# Approximate values from a learned model for known or invented materials

SrAlSiN3 [P21] was studied in ML-r2SCAN shifted to the HSE06 gap, where its Abbe coefficient equals 36.1.